Values estimated by a neural network for possibly hypothetical materials

* amorphous Hf46Sc28S14Zr12 oxynitride with 50% N: ML-r2SCAN meta-GGA (remark: a learned potential made the glass) static dielectric constant 24
* Ba₂InGe₂ (No. 12): ML-r2SCAN meta-GGA incompressibility 34 GPa
* BaZrO₃ (No. 167), point defect H_{O}: ML-r²SCAN with HSE06 band edges (remark: further charges may be stable) (+/0) donor level above the valence band 4.6 eV
* HfIr₃(100)/Li₃NbO₄(110) stack: ML-r²SCAN+rVV10 with HSE06 band edges (remark: this method failed a lab check) n-type Schottky barrier height 1.3 eV